Crystal & Functional & Remark & Work of separation W$_{sep}$ [J/m^2] \\
\hline
Nd$_2$O$_2$Se(01-11) grown on KH(100) & ML-r2SCAN+rVV10 & this method failed a lab check & 0.4 \\